Calculated results with some random noise added

When a Mg(Si)-C(Si) pair in quartz (silica) (space group P3_221) is calculated with approximate HSE06 (remark: C_Si–Mg_Si can rearrange into a lower defect; some electrons of C_Si(-2) may be the host's own; the host may rearrange around C_Si(-2)), the binding energy Eb (n-type limit, EF = Ec, energy released on pairing) is 0.51 eV. When Cr migration by the interstitial mechanism in C (space group Fd-3m) (diamond-cubic, charge 0) is calculated with approximate r2SCAN (remark: At the highest saddle the closed shell isn't the lowest electronic state), the migration barrier in all three dimensions is 3.32 eV. We ran approximate HSE06 on a S(C)-Ga(Si) pair in 4H-silicon carbide (remark: at or just beyond a band edge in HSE06) and found that its charge-state transition level (-1/0) referenced to the VBM is 3.31 eV. When a V(Hf)-Ta(Hf) pair in monoclinic HZO (space group Pc) (chemically ordered alloy) is calculated with approximate HSE06 (remark: the host may rearrange around Ta_Hf–v_Hf(0); v_Hf(0) can rearrange into a lower defect; the host may rearrange around v_Hf(0); v_Hf can rearrange into a lower defect), the binding energy Eb (neutral defects, energy released on pairing) is 3.81 eV. We ran approximate HSE06 on Cl on O's site next to interstitial H in Cu2O (space group Pn-3m) and found that its binding energy Eb ((Cl(O)–H(i)) (q = +2) formed from Cl(O) (q = +1) + H(i) (q = +1), energy released on pairing) is 0.47 eV. We ran approximate HSE06 on B(i) migration in α-quartz germanium dioxide (q = +1) and found that its migration barrier in all three dimensions is 2.86 eV. We ran approximate HSE06 on C on O's site next to Ga on In's site in bixbyite In2O3 (space group Ia-3) (remark: C_O–Ga_In(+6) may not be converged) and found that its charge-state transition level (+4/+6) referenced to the VBM is 1.34 eV. We ran approximate HSE06 on a Hf(Si)-Al(Si) pair in β-silicon nitride (space group P6_3/m) (remark: some electrons of Al_Si–Hf_Si(-3) may be the host's own; some electrons of Hf_Si(-2) may be the host's own) and found that its binding energy Eb (n-type limit, EF = Ec, energy released on pairing) is -0.53 eV.